Machine-learning estimates, not calculations

formula & system & theory & energy released by the reaction As_Hf(-3) + Zr_Hf(0) → As_Hf–Zr_Hf(-3) [eV] \\
\hline
monoclinic HfO2 & As at a site normally held by Hf with Zr on the Hf sublattice as its nearest neighbour & estimated HSE06 & 0.11 \\